| Compound | Symmetry | System | Method | Remark | Result |
|---|---|---|---|---|---|
| trigonal F6MgPdZn | P-31c | - | ML-DFT-r2SCAN | without LO-TO splitting | highest-frequency Γ mode without LO–TO splitting 519 cm⁻¹ |
| orthorhombic NPt2Th (131) | Cmcm | - | ML-RPBE | - | RPBE adsorption energy of CO -1.15 eV |
| Pd2As/AlN(10-10) | - | - | ML-r²SCAN with HSE06 band edges | this method failed a lab check | n-type SBH 3.16 eV |
| triclinic C2H6BF4N5 (001) | P-1 | - | ML-DFT-r2SCAN | - | surface energy γ 0.12 J/m2 |
| Ce2CuMnS5 | Cmc21 | neutral Ce vacancy, Ce-rich | ML-DFT-r2SCAN | - | ΔEf 6.28 eV |
| rhombohedral ordered Na0.5Li0.5BiTeO (0001) | R-3m | - | ML-r²SCAN+rVV10 | - | surface energy γ 0.38 J/m2 |
| GaBiSe3 | Pnma | - | ML-r²SCAN+rVV10 | without LO-TO splitting | highest-frequency Γ mode without LO–TO splitting 269 cm⁻¹ |
| orthorhombic LaNpO8Si2 | Cmcm | - | ML-DFT-HSE06 | - | high-frequency relative permittivity 3.37 |
| amorphous (B2O3)0.227(ZnO)0.454(MgO)0.319 | - | - | ML-DFT-r2SCAN | a learned potential made the glass | DC dielectric constant 8.6 |
| orthorhombic Au8Pd3 | Pmma | - | ML-DFT-r2SCAN | - | plasma frequency ωp 6.17 eV |
| CaCd/SiO2 interface | - | - | ML-DFT-r2SCAN | a learned potential made the glass | work of separation with slabs frozen at the interface geometry 2.22 J/m2 |
| cubic ordered Sr2Zn0.25Hg0.75As2 | P-43m | - | ML-r²SCAN+rVV10 | without LO-TO splitting | highest-frequency Γ mode without LO–TO splitting 184 cm⁻¹ |
| triclinic Au3Co2Ni4PdPt8 | P-1 | - | ML-DFT-PBEsol | - | bulk modulus B 229 GPa |
| cubic KMgF3(100)/cubic NaBr(100) heterojunction | - | - | ML-r²SCAN+rVV10 with HSE06 band edges | - | Ev(KMgF3) - Ev(NaBr) -3.19 eV |
| monoclinic Al6Mo2O21Re4 | C2/c | - | ML-r²SCAN+U | - | average linear thermal expansivity at T = 300 K 3.6 ppm/K |
| Ni(111) on LiTaO3(10−10) (lithium niobate type) | - | - | ML-r²SCAN+rVV10 with HSE06 band edges | - | n-type SBH 1.57 eV |
| rhombohedral BiGaO2 | R-3m | - | ML-r²SCAN, quasi-harmonic to first order | - | r²SCAN orientation-averaged coefficient of linear thermal expansion at 300 K 10.0 ppm/K |
| pyrite-type PtAs2(110)/tetragonal BaMoO4(001) heterojunction | - | - | ML-r²SCAN+rVV10 with HSE06 band edges | - | Ev(PtAs2) - Ev(BaMoO4) 3.60 eV |
| rhombohedral PbTeY2 (02-21) | R-3m | - | ML-DFT-r2SCAN | - | work function φ 3.79 eV |
| cubic FeGeNbRu | F-43m | Va_Fe[0], Fe-rich | ML-DFT-r2SCAN | - | ΔEf -0.06 eV |
| langasite-type Al3Ca3NbO14Si2 | - | S_Si | ML-r²SCAN with HSE06 band edges | further charges may be stable | transition level ε(0/1+) measured from the VBM 3.79 eV |
| amorphous (HfO2)0.65(SiO2)0.26(ZrO2)0.09 | - | - | ML-r²SCAN+rVV10 | a learned potential made the glass | elastic modulus 121 GPa |
| amorphous Al85Si10Ir5 oxynitride with 50% N | - | - | ML-r²SCAN+rVV10 | a learned potential made the glass | E_form -2.17 eV per atom |
| tetragonal NaNi4P3 | P4/mmm | - | ML-DFT-r2SCAN | - | estimated band gap 0.00 eV |